ML-r2SCAN gives magnesium silver gold arsenide (Mg₂AgAu₃As₄) (P-4m2) a bulk modulus B0 of 83 GPa.